Estimates from a network trained on simulations for materials that may not exist (not calculations)

## melt-quenched amorphous Zn0.72Ga0.15In0.13O1.14
ML-DFT (r2SCAN) results
remark: a learned potential made the glass
static k value: 12.8

## amorphous In75Hf17W8 oxide
ML-DFT (r2SCAN) results
remark: a learned potential made the glass
static k value: 17.7

## amorphous Hf75Ge17Nb8 oxide
ML-DFT (r2SCAN) results
remark: a learned potential made the glass
static k value: 17.2

## amorphous Zr60Lu20Cu12La8 oxide
ML-DFT (r2SCAN) results
remark: a learned potential made the glass
static k value: 21.5

## amorphous Al70Si14Hf9La7 oxynitride with 35% N
ML-DFT (r2SCAN) results
remark: a learned potential made the glass
static k value: 11.4

## amorphous Zr67Hf17Ba10Sc6 oxide
ML-DFT (r2SCAN) results
remark: a learned potential made the glass
static k value: 21.2

## melt-quenched amorphous Ge0.34Al0.32Zn0.25P0.09O1.635
ML-DFT (r2SCAN) results
remark: a learned potential made the glass
static k value: 8.5

## melt-quenched amorphous W0.74Al0.26OxNy (N/(N+O) = 0.05)
ML-DFT (r2SCAN) results
remark: a learned potential made the glass
static k value: 8.8

## amorphous Zn55Ga25Mg11B9 oxide
ML-DFT (r2SCAN) results
remark: a learned potential made the glass
static k value: 11.2

## melt-quenched amorphous Si0.23B0.36C0.41 (2.629 g/cm3)
ML-DFT (r2SCAN) results
remark: a learned potential made the glass
static k value: 13.6

## melt-quenched amorphous Se93Si7
ML-DFT (r2SCAN) results
remark: a learned potential made the glass
static k value: 7.6

## melt-quenched amorphous Pb0.47Ge0.4W0.13O1.66
ML-DFT (r2SCAN) results
remark: a learned potential made the glass
static k value: 15.3

## amorphous Mo55B45 oxynitride with 11% N
ML-DFT (r2SCAN) results
remark: a learned potential made the glass
static k value: 9.9

## amorphous Sn64S21W15 oxide
ML-DFT (r2SCAN) results
remark: a learned potential made the glass
static k value: 11.6

## melt-quenched amorphous Al0.61Si0.39OxNy (N/(N+O) = 0.19)
ML-DFT (r2SCAN) results
remark: a learned potential made the glass
static k value: 7.49

## melt-quenched amorphous Po88Si12
ML-DFT (r2SCAN) results
remark: a learned potential made the glass
static k value: 28.9

## melt-quenched amorphous Se44Si23Sn33
ML-DFT (r2SCAN) results
remark: a learned potential made the glass
static k value: 19.0

## melt-quenched amorphous Bi0.66Nb0.28Ti0.06O1.81
ML-DFT (r2SCAN) results
remark: a learned potential made the glass
static k value: 29.3

## melt-quenched amorphous Ti0.77Ta0.23OxNy (N/(N+O) = 0.21)
ML-DFT (r2SCAN) results
remark: a learned potential made the glass
static k value: 31.1

## melt-quenched amorphous Mg0.55Zn0.36Sn0.09O1.09
ML-DFT (r2SCAN) results
remark: a learned potential made the glass
static k value: 11.5

## amorphous Si88Mg7Al5 oxide
ML-DFT (r2SCAN) results
remark: a learned potential made the glass
static k value: 4.25

## melt-quenched amorphous Zr0.66Ga0.34O1.83
ML-DFT (r2SCAN) results
remark: a learned potential made the glass
static k value: 19.5

## amorphous As25Se38In37
ML-DFT (r2SCAN) results
remark: a learned potential made the glass
static k value: 20.1

## melt-quenched amorphous B0.4Al0.33Si0.22Zr0.05O1.635
ML-DFT (r2SCAN) results
remark: a learned potential made the glass
static k value: 5.33

## melt-quenched amorphous As2Ge13Se35Te50
ML-DFT (r2SCAN) results
remark: a learned potential made the glass
static k value: 19.5

## melt-quenched amorphous Sn0.77Hf0.23O2
ML-DFT (r2SCAN) results
remark: a learned potential made the glass
static k value: 15.4

## melt-quenched amorphous Si0.56Y0.23B0.21O1.78
ML-DFT (r2SCAN) results
remark: a learned potential made the glass
static k value: 6.65

## melt-quenched amorphous Si0.84B0.16OxNy (N/(N+O) = 0.2)
ML-DFT (r2SCAN) results
remark: a learned potential made the glass
static k value: 4.38

## amorphous Y28Te50Ag22
ML-DFT (r2SCAN) results
remark: a learned potential made the glass
static k value: 20.7

## melt-quenched amorphous Si0.64La0.29Al0.07OxNy (N/(N+O) = 0.16)
ML-DFT (r2SCAN) results
remark: a learned potential made the glass
static k value: 10.9

## melt-quenched amorphous Si0.49K0.41Ta0.1O1.435
ML-DFT (r2SCAN) results
remark: a learned potential made the glass
static k value: 6.77

## melt-quenched amorphous Ge0.68Sc0.32O1.84
ML-DFT (r2SCAN) results
remark: a learned potential made the glass
static k value: 10.3